According to ML-DFT-r2SCAN, largely disordered Ni3Hf in contact with a-Al2O3, interfacial oxygen 7 nm⁻² (remark: a learned potential made the glass; this method failed a lab check) has an effective work function of 4.39 eV.
At the ML-DFT-r2SCAN level, NbRu in contact with a-HfSiO4 (remark: a learned potential made the glass; this method failed a lab check) shows an effective work function of 4.25 eV.
At the ML-DFT-r2SCAN level, AgTi on amorphous ZrO2 (remark: a learned potential made the glass; this method failed a lab check) shows an effective work function of 3.78 eV.
At the ML-DFT-r2SCAN level, crystalline Ta3ScN4 in contact with a-SiO2 (remark: a learned potential made the glass; this method failed a lab check) shows an effective work function of 4.22 eV.
According to ML-DFT-r2SCAN, largely disordered CdPt on amorphous ZrO2 with 2 O/nm² between them (remark: a learned potential made the glass; this method failed a lab check) has an effective work function of 4.95 eV.
According to ML-DFT-r2SCAN, Ir3Ni in contact with a-Al2O3 (remark: a learned potential made the glass; this method failed a lab check) has an effective work function of 4.89 eV.
At the ML-DFT-r2SCAN level, LaLu in contact with a-Al2O3 (remark: a learned potential made the glass; this method failed a lab check) shows an effective work function of 3.42 eV.
At the ML-DFT-r2SCAN level, Si3Mn in contact with a-Al2O3 (remark: a learned potential made the glass; this method failed a lab check) shows an effective work function of 4.07 eV.